# Neural-network predictions for possibly hypothetical materials (not calculations)

[ML-DFT (r2SCAN)] Ca(BF₄)F (space group Amm2, #38): me* = 0.68 m_e
[ML-r²SCAN+rVV10] Ca₂BrClF₂ (space group P4mm, #99): me* = 0.65 m_e
[ML-r²SCAN+rVV10, without spin-orbit coupling, over all directions] AgAlTeSe (space group Cc, #9): me* = 0.163 m_e
[ML-r²SCAN+U] Cs2WF6 (space group P-3m1): me* = 27.5 m_e